Properties predicted by machine learning for known or invented materials

When Tb2O2Se (P63/mmc) is calculated with ML-r2SCAN shifted to the HSE06 gap, the birefringence Δn at long wavelengths is 0.03. When Hf₄PdY₂ (Cmmm, No. 65) is calculated with ML-r2SCAN, the unscreened free-electron (Drude) plasma energy is 3.2 eV. We ran ML-r2SCAN+rVV10 on Te₄Ga₃Bi₄ (Immm, No. 71) and found that its reflectance at 550 nm is 59 %. We ran ML-r2SCAN+U on BaFe₂(V₂O₇)₂ (P-1, No. 2) (at 300 K) and found that its anharmonic phonon linewidth as a percentage of phonon frequency (weighted by heat capacity) is 2.6. We ran ML-r2SCAN+U on CoB₂O₄ (C2/c, No. 15) and found that its spin-wave bandwidth is 8 meV. When the (100) surface of AmNb2CoO8 (P41) (from the bulk band edges) is calculated with ML-r2SCAN, the conduction band minimum below the vacuum level is 5.7 eV. When Rh₂TiZn (I4/mmm, No. 139) is calculated with ML-r2SCAN, the imaginary part of the interband dielectric function at 1.5 eV is 26. When La₈BSe₃S₄ (R-3m, No. 166) is calculated with ML-r2SCAN, the cell volume per atom is 27 Å³ per atom. We ran ML-r2SCAN on K₅LiAl₂Cr₂O₁₂ (P-4, No. 81) and found that its ε_0 − ε_∞ is 4.4. When amorphous Fe68B26Nb6 is calculated with ML-r2SCAN (remark: a learned potential made the glass), the bond length (mean) is 2.46 Å. We ran ML-r2SCAN on YMgAl (Pnma, No. 62) and found that its R at the reflectance dip is 51 %. We ran ML-r2SCAN+rVV10 on Rh(111) on B-ended HfB2(0001) (aluminium diboride structure) and found that its interface spacing is 1.9 Å.